A fitted model's guesses for real and hypothetical materials (not simulated directly):

| compound | symmetry | functional | highest polar LO phonon frequency [1/cm] |
|---|---|---|---|
| BaCa5Y2Sb6 | No. 164 | ML-r2SCAN and r2SCAN+rVV10 | 221 |
| BaNaTbSc3TlS8 | No. 1 | ML-r2SCAN+rVV10 and r2SCAN | 387 |
| Mg5Zn3AsICl12 | No. 63 | ML-r2SCAN and r2SCAN+rVV10 | 370 |
| RaSi2S5 | No. 227 | ML-r2SCAN and r2SCAN+rVV10 | 627 |
| CuB2N3 | No. 63 | ML-r2SCAN+rVV10 and r2SCAN | 1576 |
| CaTi5O11 | No. 62 | ML-DFT (r2SCAN) | 935 |
| Ba3S2Se | No. 164 | ML-r2SCAN+rVV10 and r2SCAN | 247 |
| Ba2La2O5 | P21/c | ML-DFT (r2SCAN) | 546 |
| TlCaB5O10 | P21/c | ML-PBEsol+U | 1447 |
| K3ErSb2O8 | No. 164 | ML-DFT (r2SCAN) | 877 |
| Pr4Nb2O11 | No. 2 | ML-DFT (r2SCAN) | 811 |
| zirconium molybdate | No. 12 | ML-r2SCAN and r2SCAN+rVV10 | 1014 |
| Lu2OTe2 | No. 62 | ML-r2SCAN and PBEsol | 529 |
| SrMn4Sb2O12 | No. 147 | ML-r2SCAN+U and HSE06 | 757 |
| Mg4SnAs4 | No. 44 | ML-r2SCAN and r2SCAN+rVV10 | 326 |
| Sn4Ge3O12 | I-43d | ML-DFT (r2SCAN) | 849 |
| K2Li2Zn3S5 | No. 15 | ML-DFT (r2SCAN) | 447 |
| ZnO2 | Pa-3 | ML-DFT (r2SCAN) | 768 |
| zinc gallium selenide | No. 82 | ML-DFT (r2SCAN) | 271 |
| AlZrSbO6 | No. 102 | ML-r2SCAN and HSE06 | 823 |
| CaMgTeSe | No. 9 | ML-r2SCAN+rVV10 and r2SCAN | 314 |
| Sr2Cu(HSO3)2(SO3)2 | No. 2 | ML-r2SCAN and HSE06 | 3323 |
| Mg2ZnTe3 | No. 13 | ML-DFT (r2SCAN) | 291 |
| Cs2Cu2SeS | No. 38 | ML-r2SCAN+rVV10 and r2SCAN | 381 |